Approximate values: calculated results with some random noise added.

In the approximate dielectric-dependent hybrid + spin-orbit coupling description of PbTiO3/CaHf0.25Sn0.75O3 on SrTiO3(001), the valence-band edge of PbTiO$_3$ above that of CaHf$_{0.25}$Sn$_{0.75}$O$_3$ is 1.75 eV.
Approximate HSE06 + spin-orbit coupling puts the valence-band edge of In$_{0.5625}$Al$_{0.4375}$P above that of GaAs$_{0.5625}$P$_{0.4375}$ for the In$_x$Al$_{1-x}$P (x = 0.5625)/GaAs$_{1-x}$P$_x$ (x = 0.4375) heterojunction on GaAs(110) at about -0.44 eV.
For a system consisting of AlAs0.8125Sb0.1875/In0.375Al0.625As on InP(001), the approximate HSE06 + spin-orbit coupling valence-band edge of AlAs$_{0.8125}$Sb$_{0.1875}$ above that of In$_{0.375}$Al$_{0.625}$As is 0.3 eV.
Our approximate HSE06 + spin-orbit coupling estimate of the valence-band edge of GaAs above that of Al$_{0.6875}$Ga$_{0.3125}$As for the GaAs/Al$_x$Ga$_{1-x}$As (x = 0.6875) heterojunction on GaAs(110) is 0.61 eV.
The predicted valence-band edge of In$_{0.3125}$Al$_{0.6875}$As above that of GaAs for the In$_x$Al$_{1-x}$As (x = 0.3125)/GaAs heterojunction on GaAs(001), using approximate HSE06 + spin-orbit coupling, is about -0.48 eV.
